# Estimates from a network trained on simulations for known or invented materials (not calculations)

Calculations on AlSb/GaSb0.75P0.25, strained to GaSb (001) with ML-HSE06 + spin-orbit coupling (remark: this method failed a lab check) yield an electron barrier from the first layer into the second of -0.64 eV.
Calculations on Ge/Ge0.125Si0.875, strained to GaSb (110) with ML-HSE06 + spin-orbit coupling (remark: this method failed a lab check) yield an electron barrier from the first layer into the second of 0.02 eV.
Calculations on In0.1875Al0.625Ga0.1875P/Zn0.9375Hg0.0625Se, strained to GaP (001) with ML-HSE06 + spin-orbit coupling (remark: this method failed a lab check) yield an electron barrier from the first layer into the second of 0.11 eV.
Calculations on Al0.125Ga0.875As0.8125P0.1875/InP on GaAs0.25P0.75(001) with ML-HSE06 + spin-orbit coupling (remark: this method failed a lab check) yield an electron barrier from the first layer into the second of -0.49 eV.
Calculations on In0.375Al0.25Ga0.375N/Ga0.9375Al0.0625N, strained to Al0.1875Ga0.8125N (0001) with ML-HSE06 + spin-orbit coupling (remark: this method failed a lab check) yield an electron barrier from the first layer into the second of 0.76 eV.
Calculations on Cd0.9375Zn0.0625Te/AlSb, strained to InSb (110) with ML-HSE06 + spin-orbit coupling (remark: this method failed a lab check) yield an electron barrier from the first layer into the second of 0.26 eV.
With ML-HSE06 + spin-orbit coupling, we obtain for In0.3125Ga0.6875Sb/In0.0625Al0.9375Sb on Al0.25Ga0.75Sb(110) (remark: this method failed a lab check) an electron barrier from the first layer into the second of 0.50 eV.
With ML-HSE06 + spin-orbit coupling, we obtain for AlSb/CdS0.625Se0.3125Te0.0625, strained to AlSb (001) (remark: this method failed a lab check) an electron barrier from the first layer into the second of -1.24 eV.
With ML-HSE06 + spin-orbit coupling, we obtain for In0.625Ga0.375As0.5625P0.4375/AlSb0.5As0.5, strained to InP (110) (remark: this method failed a lab check) an electron barrier from the first layer into the second of 0.74 eV.
With ML-HSE06 + spin-orbit coupling, we obtain for ZnS0.8125Te0.1875/In0.0625Al0.375Ga0.5625As0.1875P0.8125 on In0.0625Al0.9375P(001) (remark: this method failed a lab check) an electron barrier from the first layer into the second of -0.01 eV.
With ML-HSE06 + spin-orbit coupling, we obtain for AlP0.125As0.875/Si0.625Ge0.34375Sn0.03125, strained to Si0.5Ge0.5 (001) (remark: this method failed a lab check) an electron barrier from the first layer into the second of -0.06 eV.
With ML-HSE06 + spin-orbit coupling, we obtain for GaSb/InAs0.25P0.75 on InP(110) (remark: this method failed a lab check) an electron barrier from the first layer into the second of -0.47 eV.